# Learned estimates of DFT results for possibly hypothetical materials (not calculations)

Ca6Sn2PPbF3 (P-1), at 300 K by ML-r²SCAN -> κ-weighted median phonon speed 2.2 km/s
MgInGaS4 (I-4), at 300 K by ML-r²SCAN -> κ-weighted median phonon speed 2.4 km/s